Within ML-PBEsol, Ta3PdV4 in P-4m2 is found to have a shear modulus μ of 60 GPa.
MgAl4GePN5 in P4/mmm was studied in ML-HSE06 with spin-orbit coupling where it matters, over all directions, where its me* equals 0.35 m_0.
a-Zr-Al-Ta-O (cation ratio Zr:Al:Ta = 47:33:20) was studied in ML-r2SCAN+rVV10 (remark: a learned potential made the glass), where its formation energy E_f equals -3.39 eV per atom.
Within ML-r²SCAN, a-W-Bi-O (cation ratio W:Bi = 64:36) (remark: a learned potential made the glass) is found to have a static dielectric constant of 16.1.
Fe(TeO3)F in Cc was studied in ML-r2SCAN+U (remark: without LO-TO splitting), where its highest Γ-point phonon frequency equals 797 1/cm.
Within ML-r²SCAN, Rb3KO8 in I-42m is found to have a total (electronic + ionic) dielectric constant of 6.6.
AuRuCu3Zn4 in Pmm2 was studied in ML-r²SCAN, where its compression modulus equals 149 GPa.
ErGa2 on Ge(111) was studied in ML-r²SCAN, where its specific interfacial energy equals 0.34 J/m^2.
Within ML-r2SCAN+rVV10, a-Ti-Al-Zr-O (cation ratio Ti:Al:Zr = 42:38:20) (remark: a learned potential made the glass) is found to have a formation energy E_f of -3.35 eV per atom.
Within ML-r²SCAN, amorphous W/Ga-doped Y2O3 (15 cation % W and 4 cation % Ga) (remark: a learned potential made the glass) is found to have a static dielectric constant of 18.4.
Within ML-HSE06, Fe7Cr9ThSiGe12 in P-6m2 is found to have an estimated band gap of 0.00 eV.
the germanium–Mg0.9375Hg0.0625S heterointerface on GaAs(001) was studied in ML-HSE06 with spin–orbit coupling (remark: this method failed a lab check), where its Ec(Hg0.0625Mg0.9375S) - Ec(Ge) equals 0.19 eV.